Estimated by a model fitted to DFT

- Si, Pt_Si–Crᵢ complex: surrogate HSE06 hybrid DFT (remark: shallow levels aren't counted) transition level above valence band (+1/0) 0.36 eV
- alpha-Al₂O₃, Be_Al–Zr_Al complex: ML-HSE06 hybrid DFT (remark: shallow levels aren't counted) transition level above valence band (0/-1) 6.58 eV
- baddeleyite-type HfO₂, In_Hf–Crᵢ complex: estimated HSE06 hybrid DFT (remark: shallow levels aren't counted) transition level above valence band (+3/+2) 1.36 eV
- α-quartz SiO₂, Ge_Si–Feᵢ complex: ML-predicted HSE06 hybrid DFT (remark: shallow levels aren't counted) transition level above valence band (0/-1) 7.01 eV
- zinc-blende SiGe (space group F-43m), H on Ge's site next to P on Si's site, an ordered alloy: ML-HSE06 hybrid DFT (remark: shallow levels aren't counted) transition level above valence band (0/-1) 0.89 eV
- monoclinic HfZrO₄ (space group Pc), Al_Hf–Ge_Hf complex, ordered alloy: ML-predicted HSE06 hybrid DFT (remark: shallow levels aren't counted) transition level above valence band (-1/-3) 4.32 eV
- h-BN (space group P6₃/mmc), Ca_B–Fᵢ complex: surrogate HSE06 hybrid DFT (remark: shallow levels aren't counted) transition level above valence band (+2/+1) 0.28 eV
- β-SiC, Ag_C–Be_Si complex: estimated HSE06 hybrid DFT (remark: shallow levels aren't counted) transition level above valence band (+2/+1) 0.04 eV
- monoclinic ZrO₂ (space group P2₁/c), P_Zr–Nᵢ complex: ML-HSE06 hybrid DFT (remark: shallow levels aren't counted) transition level above valence band (+6/+4) 0.34 eV
- AlN, Ag replacing Al adjacent to interstitial vanadium: surrogate HSE06 hybrid DFT (remark: shallow levels aren't counted) transition level above valence band (0/-1) 3.85 eV
- beta-Ga2O3 (space group C2/m), Re on Ga's site next to S on O's site: ML-HSE06 hybrid DFT (remark: shallow levels aren't counted) transition level above valence band (+1/0) 3.46 eV